A fitted model's guesses for possibly hypothetical materials (not first-principles results)

formula  space group  theory  result
rhombohedral InHg₄Rh₃S₈  R32  ML-r2SCAN with spin–orbit coupling  r2SCAN gap with the coupling 0.7 eV
rhombohedral Sb₄SeO₂  R3̄m  ML-r2SCAN+rVV10  cohesive energy 3.4 eV/atom